Surrogate-model predictions for possibly hypothetical materials (not calculations)

In2Pt2Sr in C2/m | ML-r2SCAN | electron-phonon resistivity at 300 K: 17 μΩ·cm
Au2PtSr8 in C2/m | ML-PBEsol | electron-phonon resistivity at 300 K: 47 μΩ·cm
MoNb3Ta2 in Cmmm | ML-PBEsol + spin-orbit coupling | electron-phonon resistivity at 300 K: 17 μΩ·cm
CuLiP in F-43m | ML-PBEsol | electron-phonon resistivity at 300 K: 8 μΩ·cm
Pt2S3 in R-3m | ML-r2SCAN | electron-phonon resistivity at 300 K: 28 μΩ·cm
Ag9Cu3CrBa3Te13 in P63/m | ML-PBEsol | electron-phonon resistivity at 300 K: 129 μΩ·cm
Y5ScGaC4 in P3 | ML-r2SCAN | electron-phonon resistivity at 300 K: 86 μΩ·cm
TaTe3 in Cmcm | ML-PBEsol + spin-orbit coupling | electron-phonon resistivity at 300 K: 53 μΩ·cm